Surrogate-model predictions

zinc-blende GaAs (F-43m), Hf on Ga's site next to interstitial Na; surrogate HSE06 (remark: shallow levels aren't counted); (+2/0) transition level above the valence band 1.22 eV
alpha-quartz silica, substitutional Fe on the Si site neighboring interstitial H (Fe$_{Si}$–H$_{i}$); estimated HSE06; binding energy E$_{b}$ (positive if bound) for Fe$_{Si}^{0}$ + H$_{i}^{+1}$ → (Fe$_{Si}$–H$_{i}$)$^{+1}$ 0.4 eV
monoclinic hafnium oxide, substitutional Nb on the Hf site neighboring substitutional Ti on the Hf site (Nb$_{Hf}$–Ti$_{Hf}$); ML-HSE06 (remark: shallow levels aren't counted); (-2/-3) triple acceptor level below the conduction band 0.2 eV
C (carbon) (No. 227), substitutional Mg neighboring interstitial Ni (Mg$_{C}$–Ni$_{i}$); estimated HSE06; binding energy E$_{b}$ (positive if bound) for Mg$_{C}^{-1}$ + Ni$_{i}^{+1}$ → (Mg$_{C}$–Ni$_{i}$)$^{0}$ 4.17 eV
4H-silicon carbide (No. 186), substitutional P on the C site neighboring a C-site vacancy (P$_{C}$–V$_{C}$); ML-HSE06 (remark: shallow levels aren't counted); (+1/0) donor level above the valence band 2.06 eV
bixbyite indium oxide, substitutional Be on the In site neighboring substitutional N on the O site (Be$_{In}$–N$_{O}$); ML-HSE06 (remark: shallow levels aren't counted); (+4/+3) transition level below the conduction band 1.43 eV
GaSb (gallium antimonide), substitutional B on the Ga site neighboring interstitial H (B$_{Ga}$–H$_{i}$); ML-HSE06; binding energy E$_{b}$ (positive if bound) for B$_{Ga}^{0}$ + H$_{i}^{+1}$ → (B$_{Ga}$–H$_{i}$)$^{+1}$ 0.34 eV
Ge (germanium), Zn-vacancy complex (Zn$_{Ge}$–V$_{Ge}$); ML-estimated HSE06 (remark: shallow levels aren't counted); (0/-1) acceptor level above the valence band 0.06 eV
wurtzite beryllium oxide, substitutional Fe on the Be site neighboring interstitial N (Fe$_{Be}$–N$_{i}$); ML-predicted HSE06 (remark: shallow levels aren't counted); (-3/-5) transition level below the conduction band 0.49 eV
baddeleyite (zirconia), substitutional S on the O site neighboring an O interstitial (S$_{O}$–O$_{i}$); surrogate HSE06 (remark: shallow levels aren't counted); (+6/+4) transition level above the valence band 0.65 eV
sinoite (disilicon dinitride oxide), substitutional Ti on the Si site neighboring interstitial Li (Ti$_{Si}$–Li$_{i}$); ML-HSE06 (remark: shallow levels aren't counted); (0/-1) acceptor level above the valence band 5.01 eV
cuprite cuprous oxide, substitutional N on the O site neighboring interstitial K (N$_{O}$–K$_{i}$); estimated HSE06; binding energy E$_{b}$ (positive if bound) for neutral defects 2.13 eV
monoclinic gallium oxide, substitutional Ta on the Ga site neighboring a Ga interstitial (Ta$_{Ga}$–Ga$_{i}$); ML-predicted HSE06; binding energy E$_{b}$ (positive if bound) for neutral defects 0.69 eV
Si (Fd-3m), Co migration by the interstitial mechanism, diamond-cubic, charge +3; estimated HSE06; migration barrier 1.08 eV
Al$_{2}$O$_{3}$ (alumina) (No. 167), diffusion of Al-site Ta via Al vacancies, corundum, singly negative; ML-predicted r2SCAN; migration barrier 2.84 eV
zinc-blende AlAs (F-43m), Re on Al's site next to a vacancy of Al; ML-predicted HSE06; binding energy E$_{b}$ (positive if bound) for Re$_{Al}^{0}$ + V$_{Al}^{-3}$ → (Re$_{Al}$–V$_{Al}$)$^{-3}$ 0.32 eV